NaZnSb (P4/nmm) | ML-r²SCAN | mean κ_lat at 300 K with no phonon–isotope scattering (r2SCAN phonon BTE): 1.7 W/(m·K)